KY3F10 in Fm-3m, Hf(Y) by ML-r²SCAN with HSE06 band edges (remark: further charges may be stable) => transition level above valence band (+1/0) 7.86 eV